These calculated values have been blurred a little, so none is exact

At the approximate HSE06 hybrid DFT level, the germanium-nitrogen pair (GeGa–NO) in β-Ga2O3 shows a binding energy E_b (Ge_Ga (q = +1) + N_O (q = -1) ⇌ (Ge_Ga-N_O) (q = 0), isolated defects minus complex) of 0.39 eV.